Surrogate-model predictions

alpha-Al₂O₃, vacancy-carbon pair (v(Al)–Cᵢ)
functional: surrogate HSE
complex binding energy (v(Al)′′′ + Cᵢ• ⇌ (v(Al)–Cᵢ)′′, positive means attraction): 2.93 eV

2H-MoS₂ [No. 194], phosphorus-lithium pair (P(S)–Liᵢ)
functional: ML-predicted HSE
complex binding energy (P(S)′ + Liᵢ• ⇌ (P(S)–Liᵢ)×, positive means attraction): 0.58 eV

baddeleyite (ZrO₂), iron-sodium pair (Fe(Zr)–Naᵢ)
functional: ML-HSE
remark: shallow levels aren't counted
double donor level (2+/+) above Ev: 0.61 eV

zinc-blende InP [No. 216], boron-niobium pair (BIn–NbIn)
functional: ML-estimated HSE
complex binding energy (B(In)× + Nb(In)• ⇌ (B(In)–Nb(In))•, positive means attraction): 0.06 eV

wurtzite GaN [P63mc], vacancy of N next to interstitial Na
functional: ML-estimated HSE
remark: shallow levels aren't counted
donor level (+/0) above Ev: 2.51 eV

diamond-cubic Ge [Fd-3m], B on Ge's site next to O on Ge's site
functional: ML-estimated HSE
complex binding energy (B(Ge)′ + O(Ge)•• ⇌ (B(Ge)–O(Ge))•, positive means attraction): 0.59 eV

HfZrO4 [Pc], Ta on Zr's site next to W on Hf's site, an ordered alloy
functional: estimated HSE
complex binding energy (Ta(Zr)• + W(Hf)• ⇌ (Ta(Zr)–W(Hf))••, positive means attraction): 0.06 eV

low quartz (SiO₂), arsenic-lithium pair (AsSi–LiSi)
functional: ML-estimated HSE
complex binding energy (As(Si)• + Li(Si)′ ⇌ (As(Si)–Li(Si))×, positive means attraction): 2.07 eV

tungstenite (WS₂) [No. 194], cadmium-yttrium pair (CdW–YW)
functional: ML-estimated HSE
complex binding energy (neutral defects, positive means attraction): 1.05 eV

wurtzite AlN [P63mc], Sn on Al's site next to Y on Al's site
functional: ML-estimated HSE
complex binding energy (neutral defects, positive means attraction): 0.18 eV

4H-SiC, vacancy-silicon pair (v(C)–Siᵢ)
functional: estimated HSE
remark: shallow levels aren't counted
triple donor level (3+/2+) above Ev: 0.19 eV

bixbyite Y₂O₃ [No. 206], vacancy-assisted diffusion of substitutional chlorine on oxygen sites, +3 charge state
functional: surrogate r²SCAN
migration barrier: 1.81 eV